Estimates, from a fitted model

For each compound: ML-estimated thermal conductivity k [W/(m K)]; ML-estimated Debye temperature θ_D [kelvins]; ML-estimated melting temperature T_m [K]
CuCo1.19Pb0.81S4 | 1.4 270 1000
KY(MoO4)2 | 3.1 320 1400
Ba₄SnC₄Cl₁₀O₉ | 1.1 230 930
P3̄m1 Ba(KO)₂ | 2.1 270 1300
Ia3̄d Gd₂.₉Pb₀.₁Fe₅O₁₂ | 4.5 490 1900
CaMg2P2 | 6.7 470 1800
Ga₂Si₄Pb₃O₁₄ | 2.2 390 1400
Cs₂Fe₆Ge₇O₂₄ | 3.6 400 1500
BeCdP₂HF₁₅ | 1.2 250 460
Cs₃NO₄ | 0.71 150 830
Ag₃NbS₃.₂Se₀.₈ | 0.73 180 1100
Cu₃TaTe₃.₇₁Se₀.₂₉ | 2.6 200 1300
PdNiP | 13 270 1300
Tb₂Rh₁₂As₇ | 5.7 300 1700
PbCO₂.₈₅S₀.₁₅ | 1.0 250 940
HgTe₀.₉S₀.₁ | 0.71 140 890